Learned estimates of DFT results for known or invented materials (not simulated directly)

At the ML-r²SCAN+rVV10 level, NaRuO$_{3}$(11$\bar{2}$0) (R$\bar{3}$c) (from the bulk band edges) shows an ionization potential of 6.20 eV.
According to ML-r²SCAN+U, PdInVF$_{6}$(13$\bar{1}$) (C2) (from the bulk band edges) has an ionization potential of 6.15 eV.
According to ML-r2SCAN, ScInTe$_{3}$(100) (C2/c) (from the bulk band edges) has an ionization potential of 5.38 eV.
At the ML-r2SCAN level, germanium arsenide(10$\bar{2}$) (C2/c) (from the bulk band edges) shows an ionization potential of 4.92 eV.